Formula & Space group & Case & Theory & Remark & Result \\
\hline
GaAuSi$_{2}$S$_{4}$ & I$\bar{4}$2m & - & ML-HSE06+D3 & - & static ε$_{r}$ 9.5 \\
glassy 37.2Al$_{2}$O$_{3}$–54SiO$_{2}$–8.8Sc$_{2}$O$_{3}$ (mol%) & - & - & ML-DFT (r2SCAN) & a learned potential made the glass & per-atom formation energy -3.10 eV atom⁻¹ \\
amorphous Pb38La35Si27 oxide & - & - & ML-DFT (r2SCAN) & a learned potential made the glass & static dielectric constant 17.8 \\
Nb$_{3}$LaO$_{9}$(100) slab & P2$_{1}$/m & - & ML-DFT (r2SCAN) & - & surface formation energy 0.83 J/m² \\
ScYGe$_{2}$ & Pmc2$_{1}$ & - & ML-DFT (r2SCAN) & - & estimated VBM–CBM gap 0.00 eV \\
K$_{2}$SbB$_{3}$O$_{8}$ & P2$_{1}$/c & - & ML-DFT (r2SCAN) & - & electronic contribution to the dielectric constant 2.62 \\
Na(110) on V2O5(001) (shcherbinaite structure) & - & - & ML-r2SCAN+rVV10 with HSE06 band edges & - & Φ$_{Bn}$ 0.36 eV \\
NiSi & Pnma & Si_Ni–Ni_Si double antisite, charge: 0 & ML-DFT (r2SCAN) & - & site-exchange energy for two neighboring atoms 2.71 eV \\